ML-r²SCAN gives Sc₅NiIr₄ intermetallic (space group #123) an ε2^inter(5 eV) of 16.2.
ML-r²SCAN predicts that Al4V2CuNi3 (space group R3) has an ε2^inter(5 eV) of 9.6.